Rough figures, taken from calculations and perturbed at random.

The table lists the approximate r²SCAN work of adhesion Wad for rigid separation for the Ag₃Ir–a-HfO₂ interface (remark: a learned potential made the glass) as 0.5 J m⁻².
The electron barrier height that approximate r²SCAN+rVV10 with HSE06 band edges assigns to Bi(0001) on BeO(11−20) (wurtzite structure) is about 5.03 eV.
Approximate HSE06 | a complex of a S dopant on an As site and a C dopant on an As site in zinc-blende GaAs | pair binding energy for neutral defects (> 0 is attractive) | 1.37 eV
The value we adopt for the approximate HSE06 E_CBM - E(+2/0) of a complex of the H interstitial and the H interstitial in beta-SiC is about 1.10 eV.
At the approximate HSE06 level, the migration energy (Em) parallel to [0 0 1] for migration of the Ca interstitial in N4 Si3 (P6₃/m, β-phase, doubly positive) is 0.17 eV.
Using approximate r²SCAN+rVV10 with HSE06 band edges, we find that the band offset VBM(WTeS) − VBM(PtSeTe) for PtSeTe on WTeS (remark: this method failed a lab check: barrier for holes) is -1.11 eV.
When Ge on (001)-oriented Si₀.₂₅Ge₀.₇₅ with S occupying Ge or Si lattice sites at the interface (1.59×10¹⁴ per cm²) (remark: the alloy is an ordered stand-in) is treated with approximate r²SCAN, the dopant energy on the Ge lattice site in the second Si₀.₂₅Ge₀.₇₅ atomic layer from the interface, relative to the primary interface site is -0.01 eV.
With the approximate r²SCAN functional, the Em in the (0 1 0) plane (upper bound) for In migration by the interstitial mechanism in HfZrO4 (Pc, ordered ferroelectric, charge +1) works out to about 1.2 eV.
The value we adopt for the approximate HSE06 metastable E_CBM - E(-2/-3) of a complex of an Y dopant on a Hf site and a Ba dopant on a Hf site in monoclinic HfO₂ (P2₁/c) is 3.94 eV.
Evaluating the interfacial segregation energy relative to bulk GaAs for interfacial As-site P in the AlAs/GaAs(001) heterostructure (0.78×10¹⁴ per cm²) with approximate r²SCAN gives 0.0 eV.
In the case of a complex of a vacant N site and a Zn dopant on an Al site in wurtzite AlN (P6₃mc) (remark: at or just beyond a band edge in HSE06), the E_CBM - E(-2/-3) from approximate HSE06 is about -0.5 eV.
The approximate HSE06+SOC result for the band offset CBM(InAs₀.₆₈₇₅P₀.₃₁₂₅) − CBM(InP) of the InP/InAs₀.₆₈₇₅P₀.₃₁₂₅ heterojunction, coherently strained to (110)-oriented InP is about -0.60 eV.
